Estimates, from a fitted model

Table. ML-estimated band gap [eV].
Ca2MgTe3 | 3.2
AgGdHgTe3 | 1.0
Mg0.11C0.89O2 | 7.2
RuSi0.47Ge0.53 | 0.18
Ba0.79Sr0.21TiO3 | 3.4
Eu0.3Sr0.7Lu2Se4 | 1.9
LiNb2PS10 | 1.7
Ti0.58Al0.42O2 | 3.5
Mg0.93Zn2.0018Cr0.0202Ga0.048O3 | 3.8
RbGdS1.8Pt0.2 | 2.8
ScO0.04N0.96 | 1.3
As4Gd2Na2Sn | 0.68
H10PdC6Br2N8Cl2 | 3.1
Sr0.16Ce14.84B8N25 | 3.5
GdNa3O8P2 | 6.7
Ag2NiPtO4 | 1.3
Fe0.02In0.98Br3 | 3.0
Al0.4Fe0.6F3 | 4.4
Zn2Ir0.03Ge0.97O4 | 4.5
NOSeYb | 1.5
CuAu3(SeCl2)2 | 1.4
Ba4H14Mg3 [P-62m, No. 189] | 3.5
Sr1.99Ca0.01NiWO6 | 3.2
Ga1.8Cr0.2AlTe3 [C2/m, No. 12] | 1.2
potassium gallium disulfide [C2/c, No. 15] | 3.7
BaTiGeO5 | 3.4
K3AlO3 | 4.5
Al0.8Sb1.2Te0.15 | 1.0
BaMg0.2Zn1.8B2O6 | 4.1
Ga4O9Y2 | 4.9
GaS3Sb | 2.1
K2Re2S5 | 1.3